Machine-learning estimates for possibly hypothetical materials (not simulated directly):

Bi1 Mn1 Mo1 Nb1 O7 [#33] | ML-HSE06, on the structure from r²SCAN+U | high-frequency dielectric constant (HSE06): 6.02
KGa3Br8 [C2/m] | ML-HSE06 hybrid DFT | high-frequency dielectric constant: 3.18
Fe8 Mn1 Ni3 O16 [#115] | ML-HSE06, on the structure from r²SCAN+U | high-frequency dielectric constant: 5.18
Bi15 O48 Sc16 W1 [#6] | ML-HSE06 hybrid DFT | high-frequency dielectric constant: 5.05
O5 Sr1 Y2 Zn1 [#14] | ML-r2SCAN meta-GGA | high-frequency dielectric constant ε∞ (r2SCAN): 4.04
Ca2SmNbN4 [Pmn21] | ML-r2SCAN meta-GGA | high-frequency dielectric constant: 5.51
I3 Nd1 O12 [#176] | ML-HSE06 hybrid DFT | high-frequency dielectric constant: 3.08
BaAgZr2F11 [I41/a] | ML-r2SCAN meta-GGA | high-frequency dielectric constant: 2.60
B1 Be13 Cl5 F24 [#8] | ML-r2SCAN meta-GGA | high-frequency dielectric constant: 1.91
ordered In0.25Al0.75BO3 [#155] | ML-HSE06 hybrid DFT | high-frequency dielectric constant: 3.07
H7 O7 Ra2 Y1 [#15] | ML-HSE06 hybrid DFT | high-frequency dielectric constant: 2.87
Bi3TaO7 [C2221] | ML-HSE06 hybrid DFT | high-frequency dielectric constant: 5.65